Calculated results with some random noise added

{"compound": "GaInO4Zn", "space_group": "P2/m, no. 10", "system": "fluorine substituting for oxygen complexed with aluminum substituting for gallium, alloy in an ordered configuration", "method": "approximate HSE06", "association energy for Al(Ga)^{0} + F(O)^{+1} → (Al(Ga)-F(O))^{+1} (energy cost of separating the pair) [eV]": 0.09}
{"compound": "cubic In2O3", "system": "magnesium substituting for indium complexed with carbon substituting for oxygen", "method": "approximate HSE06", "remark": "C_O–Mg_In(+3) has rearranged away from the named sites; the host may rearrange around C_O(+4)", "association energy for C(O)^{+4} + Mg(In)^{-1} → (C(O)-Mg(In))^{+3} (energy cost of separating the pair) [eV]": 2.55}
{"compound": "ordered Hf0.5Zr0.5O2", "space_group": "Pc, no. 7", "system": "oxygen vacancy complexed with lanthanum substituting for zirconium, alloy in an ordered configuration", "method": "approximate HSE06", "(0/+1) charge transition level above the VBM [eV]": 3.93}
{"compound": "4H-CSi", "system": "silicon on the carbon site complexed with carbon on the silicon site", "method": "approximate HSE06", "(0/+1) charge transition level above the VBM [eV]": 0.96}
{"compound": "rhombohedral AlLaO3", "space_group": "R-3c, no. 167", "system": "strontium substituting for lanthanum complexed with nitrogen substituting for oxygen", "method": "approximate HSE06", "remark": "N_O–Sr_La(+5) may not be converged", "association energy for N(O)^{+4} + Sr(La)^{+1} → (N(O)-Sr(La))^{+5} (energy cost of separating the pair) [eV]": 1.06}
{"compound": "BN", "space_group": "P63/mmc, no. 194", "system": "interstitial antimony (Sb(i)) diffusion, hexagonal, singly negative", "method": "approximate r2SCAN", "remark": "The lowest form's or the saddle's largest moves, in the smaller cell and then in HSE06, add up to over 0.8 Å, so HSE06's value is less sure", "migration energy for two-dimensional diffusion in the (0 0 1) plane [eV]": 0.3}
{"compound": "OZn", "system": "hydrogen interstitial complexed with copper substituting for zinc", "method": "approximate HSE06", "(0/+1) charge transition level above the VBM [eV]": 2.51}
{"compound": "monoclinic Ga2O3", "system": "oxygen vacancy complexed with carbon substituting for oxygen", "method": "approximate HSE06", "remark": "C_O–v_O(+6) may not be converged; the host may rearrange around C_O–v_O(+6)", "association energy for C(O)^{+4} + V(O)^{+2} → (C(O)-V(O))^{+6} (energy cost of separating the pair) [eV]": -1.97}